Surrogate-model predictions

compound	method	remark	work of separation [J/m²]
hexagonal Sc$_5$Si$_3$(10-10)/cubic FeCo(110) junction	estimated r2SCAN+rVV10	-	4.2
tetragonal Zr$_2$Ni(211)/trigonal MgI$_2$(0001) junction	estimated r2SCAN+rVV10	this method failed a lab check: work of separation	0.4
Ibam V6Si5(010) on Cmcm BaPd(010)	estimated r2SCAN+rVV10	-	1.5
cubic HoTl(111)/cubic antiperovskite Ca$_3$PN(110) junction	estimated r2SCAN+rVV10	this method failed a lab check: work of separation	1.4
Cr(110) bonded to YAlO$_3$(100) (orthorhombic perovskite type)	estimated r2SCAN+rVV10	this method failed a lab check: a work of adhesion's change between two substrates	2.1
L12 CuAu$_3$(100)/orthorhombic MoP$_2$(111) junction	estimated r2SCAN+rVV10	-	2.4
dicobalt silicide (001) (Pnma)/lithium cobalt oxide (0001) (R-3m) stack	estimated r2SCAN+rVV10	this method failed a lab check: work of separation	0.9
zircon-type CaCrO$_4$(101)/hexagonal CaIn$_2$P$_2$(0001) junction	estimated r2SCAN+rVV10	-	0.9
Pnnm InS(100) on Ibam SiS2(010)	estimated r2SCAN+rVV10	-	0.2
orthorhombic CaB$_2$O$_4$(001)/zinc-blende ZnTe(110) junction	estimated r2SCAN+rVV10	-	0.4
CoAl(110) bonded to TaC(001) (rock salt type)	estimated r2SCAN+rVV10	this method has passed no lab check, and failed one on pairs that react	2.8
P-3m1 TiTe2(0001) on Pnnm RuP2(010)	estimated r2SCAN+rVV10	this method failed a lab check: work of separation	0.5
trigonal MgBe$_2$N$_2$(0001)/orthorhombic Sr$_2$Ge(100) junction	estimated r2SCAN+rVV10	-	0.5
cubic BaNbO$_3$(100)/cubic CdTe(100) junction	estimated r2SCAN+rVV10	this method failed a lab check: work of separation	1
L21 Co$_2$FeAl(110)/orthorhombic CoGe$_2$(201) junction	estimated r2SCAN+rVV10	-	3.7
hexagonal Ru$_2$B$_3$(10-10)/rhombohedral Ni$_3$Se$_2$(01-12) junction	estimated r2SCAN+rVV10	-	1.8
tetragonal Ti$_3$Ge(110)/antifluorite K$_2$S(110) junction	estimated r2SCAN+rVV10	this method failed a lab check: work of separation	1
cubic La(111)/orthorhombic MoP$_2$(111) junction	estimated r2SCAN+rVV10	-	2.9
MAX-phase V$_2$GaC(0001)/cubic LaMg(100) junction	estimated r2SCAN+rVV10	-	2.7
cubic YSb(100)/cubic CsBr(110) junction	estimated r2SCAN+rVV10	this method failed a lab check: work of separation	0.3
β′-TaRu(101)/C49 ZrSi$_2$(001) junction	estimated r2SCAN+rVV10	-	4
cubic MgAu(110)/tetragonal CuBSe$_2$(101) junction	estimated r2SCAN+rVV10	this method failed a lab check: work of separation	1.1
P6/mmm LaZn5(11-21) on Pbam Ti9Se2(010)	estimated r2SCAN+rVV10	-	2.3
tetragonal HfH$_2$(112)/tetragonal InGaP$_2$(100) [zincblende (110)] junction	estimated r2SCAN+rVV10	this method failed a lab check: work of separation	1.8
cubic SnTe(100)/trigonal SnSe$_2$(0001) junction	estimated r2SCAN+rVV10	-	0.3
B2 TiRe(110)/hexagonal Na$_3$As(0001) junction	estimated r2SCAN+rVV10	this method failed a lab check: work of separation	1.3
body-centered tetragonal In(101)/cubic NbO(100) junction	estimated r2SCAN+rVV10	-	2.4
cubic TaN(100)/cubic ScPt$_3$(110) junction	estimated r2SCAN+rVV10	-	3.5
P-6m2 TaN(10-10) on Fm-3m LaSe(100)	estimated r2SCAN+rVV10	-	2
2H-AgAlO$_2$(11-20)/orthorhombic Na$_2$PtO$_2$(011) junction	estimated r2SCAN+rVV10	-	1.1
rhombohedral HgIn(10-14)/orthorhombic Zr$_2$Se(010) junction	estimated r2SCAN+rVV10	-	2
Mg(0001) bonded to B-terminated YB$_2$(0001) (aluminium diboride type)	estimated r2SCAN+rVV10	this method has passed no lab check, and failed one on pairs that react	4.2